Surrogate-model predictions

Calculations on one Fe atom in an interstitial position next to a single Ni interstitial in bulk 2H-WS2 with ML-predicted HSE06 yield a neutral-state association energy of 0.19 eV. Calculations on the Ta_Hf-W_Hf pair in Hf0.5Zr0.5O2 in hafnia's polar orthorhombic form, with Hf and Zr in alternate (001) planes with ML-predicted HSE06 (remark: shallow levels aren't counted) yield a thermodynamic -1/-2 level above the valence band of 4.9 eV. Calculations on the H interstitial next to the Be interstitial in quartz (SiO2) (P3221) with ML-estimated HSE06 yield a binding energy (positive if they attract) (Be_i(0) + H_i(-1) → Be_i–H_i(-1)) of 0.46 eV. With ML-predicted HSE06, we obtain for one Be atom in place of a host B atom paired with one Ni atom in an interstitial position at nearest-neighbour distance in bulk hexagonal BN (remark: shallow levels aren't counted) a ε(+1/0) referenced to the valence band edge of 1.6 eV. With surrogate HSE06, we obtain for Sn occupying one Al site immediately neighbouring the C_i defect in wurtzite AlN a complex binding energy for total charge +3 of -1.08 eV. With estimated HSE06, we obtain for a vacancy of Si next to interstitial C in hafnon, HfSiO4 a binding energy (positive if they attract) (Fermi level at the conduction band's bottom) of -3.31 eV. With ML-estimated HSE06, we obtain for the first-neighbour pair formed by the Hf vacancy and Na at an interstitial site in monoclinic HfO2 (P21/c) a binding energy of the complex formed via v_Hf(-1) + Na_i(+1) → v_Hf–Na_i(0) of 2.39 eV. With surrogate HSE06, we obtain for a Li-on-Zr substitution next to vanadium in an interstitial position in monoclinic ZrO2 a binding energy for (Li_{Zr}-vanadium_{i})^2+ from Li_{Zr}^1- + vanadium_{i}^3+ (positive if bound) of 2.19 eV. With ML-estimated HSE06, we obtain for substitutional Ca on the Ga sublattice next to a Si_Ga substitution in β-Ga2O3 (C2/m) a pair binding energy for a Fermi level at mid-gap of 0.56 eV. With ML-HSE06, we obtain for a single Ti atom replacing Si in the first coordination shell of the Be_Si substitutional defect in β-Si3N4 a neutral binding energy of 0.4 eV. Calculations on lutetium replacing an indium atom next to an extra, interstitial hydrogen atom in crystalline InGaZnO4, with Ga and Zn ordered in rows with ML-predicted HSE06 yield a binding energy with pair and constituents neutral of 0.19 eV. Calculations on the Cl_As substitutional defect paired with Si substituting for Al at nearest-neighbour distance in B3 AlAs with estimated HSE06 (remark: shallow levels aren't counted) yield a ε(+3/+2) − E_V of 0.64 eV. With estimated HSE06, we obtain for Ta substituting for Ga beside Si substituting for Ga in wurtzite GaN (P63mc) a binding energy when E_F lies at mid-gap of -0.84 eV. With ML-predicted hybrid DFT (HSE06), we obtain for a defect pair of a vacant oxygen site and vanadium in an interstitial position in magnesium oxide a binding energy of the complex (energy released on pairing) for Va_{O}⁺² + vanadiumᵢ⁺³ ⇌ (Va_{O}–vanadiumᵢ)⁺⁵ of -2.06 eV. With surrogate r2SCAN, we obtain for the interstitial Hf atom in the +2 charge state in C (Fd-3m) (diamond-cubic) a migration energy of 2.85 eV. With ML-estimated r2SCAN, we obtain for Se_Ge with a neighbouring V_Ge with charge +2 in Ge (Fd-3m) (diamond-cubic) a migration barrier of 1.44 eV. Calculations on Ca in interstitial configuration in the +2 charge state in GaSb (zinc-blende) with ML-estimated r2SCAN yield a hopping barrier for long-range diffusion of 1.27 eV. With ML-estimated HSE06, we obtain for the Ti_Si-Ti_Si complex in 4H-SiC (remark: shallow levels aren't counted) a E(0/-1) − E_VBM of 2.85 eV. With ML-estimated r2SCAN, we obtain for W in interstitial configuration in charge state +1 in In2O3 (Ia-3) (bixbyite) a long-range migration barrier of 1.45 eV. With ML-estimated HSE06, we obtain for the +2 state of Pt interstitial in Si (Fd-3m) (diamond-cubic) a migration enthalpy of 0.85 eV. Calculations on a complex of Na at an Al site and a F atom at an interstitial site in θ-Al2O3 (C2/m) with ML-predicted HSE06 yield a pair binding energy at total charge -1 of 1.5 eV. With ML-r2SCAN, we obtain for Ni on Zn moving with a neighbouring V_Zn carrying total charge 0 in ZnS (F-43m) (zinc-blende) a migration barrier of 1.58 eV. With ML-HSE06, we obtain for Au interstitial in the 0 charge state in Si2N2O (orthorhombic) a migration enthalpy of 0.53 eV. With ML-HSE06, we obtain for the O vacancy with interstitial C as its nearest neighbour in anatase TiO2 (remark: shallow levels aren't counted) a transition level below conduction band (+2/+1) of 0.33 eV.